Estimated by a model fitted to DFT

When Fd-3m YRh2(100) on P21/c TaON(100) is calculated with estimated r2SCAN+rVV10 (remark: this method failed a lab check: work of separation), the ideal work of separation is 2.25 J/m^2.

When the YTaO4(010)/CuZn(110) interface is calculated with estimated r2SCAN+rVV10 (remark: this method failed a lab check: a work of adhesion's change between two substrates), the ideal work of separation is 0.53 J/m^2.

We ran estimated r2SCAN+rVV10 on KrF2(112) [I4/mmm] on ZnO2H2(001) [P2_12_12_1] and found that its ideal work of separation is 0.61 J/m^2.

When Pd(100) [Fm-3m] on AgYTe2(100) [P-42_1m] is calculated with estimated r2SCAN+rVV10 (remark: this method failed a lab check: work of separation), the ideal work of separation is 2.36 J/m^2.